Estimates, from a fitted model

For each compound: ML-estimated static dielectric constant; ML-estimated Debye temperature [K]; ML-estimated thermal conductivity [W m⁻¹ K⁻¹]; ML-estimated E_g [electron volts]
triclinic Na3CsGeO4 (P-1): 8.4 327 1.32 4.44
hexagonal I0.25Tl0.75 (P6_3/mmc): 28.9 87.7 11.3 1.32
Pr2HoIO4: 14.9 271 2.21 4.20
V18Li2S39: 23.6 330 3.03 0.41
LiBiMoWO8: 29.7 303 1.47 3.03
SnBrF: 27.5 146 0.83 3.51
Tl2RbF3: 16.3 143 0.62 4.18
Ba3Si6Sn2TeSe18: 11.8 193 0.52 2.13